Surrogate-model predictions

Sc at a site normally held by Si adjacent to one In atom in place of a host Si atom in diamond cubic Si (space group Fd-3m) was studied in estimated HSE06, where its binding energy (positive if they attract) (between neutral defects) equals 1.33 eV.
Within ML-predicted HSE06, a K atom at an interstitial site beside Y substituting for Hf in monoclinic HfO2 (space group P21/c) is found to have a pair binding energy at total charge +1 of 0.18 eV.
Within ML-HSE06, Y on the Si site paired with a Si vacancy carrying total charge -1 in SiC (space group F-43m) (3C) is found to have a long-range migration barrier of 5.04 eV.
Within ML-predicted HSE06, a complex of La replacing a Ga atom and Zn at a Ga site in wurtzite GaN (space group P63mc) is found to have a E_B (neutral) of 0.56 eV.
Within ML-estimated HSE06, the nearest-neighbour pair of the Y_Ga substitutional defect and the Si-on-As substitution in zinc-blende GaAs is found to have a pair binding energy (Si_As(-1) + Y_Ga(0) + h⁺ → Si_As–Y_Ga(0)) of 0.13 eV.
Within ML-predicted HSE06, tin replacing a zinc atom paired with a K_i interstitial in wurtzite ZnO is found to have an association energy for Sn_Zn(+1) + K_i(+1) + e⁻ → Sn_Zn–K_i(+1) of -0.03 eV.
Within surrogate HSE06, Zn on Si's site next to Zn on Si's site in zircon-type HfSiO4 (remark: shallow levels aren't counted) is found to have a transition level above valence band (+1/0) of 0.45 eV.
Tellurium substituting for oxygen next to a manganese interstitial in rock-salt MgO was studied in estimated HSE06 (remark: shallow levels aren't counted), where its +5/+4 ionization level above the VBM equals 0.2 eV.
Within ML-HSE06, diffusing Co interstitials [-1] in SiGe (ordered zinc-blende) is found to have an activation energy for migration of 0.61 eV.
Within ML-estimated HSE06, the 1NN complex of the W_Al substitutional defect with Na at an interstitial site in theta-Al2O3 (space group C2/m) is found to have a charge-conserving binding energy for W_Al(-1) + Na_i(+1) → W_Al–Na_i(0) of 1.13 eV.
Within ML-predicted HSE06, Y occupying one Ga site directly beside Re substituting for Ga in beta-Ga2O3 (space group C2/m) (remark: shallow levels aren't counted) is found to have a thermodynamic charge transition level (+3/+2) from the valence band of 1.44 eV.
Interstitial ruthenium diffusion in TiO2 (space group I41/amd) (anatase, charge +1) was studied in ML-predicted HSE06, where its activation energy for migration equals 1.41 eV.